Estimates, from a fitted model

The ML-estimated fundamental band gap of Ce15Te8N25 at room temperature is 0.91 electron-volts.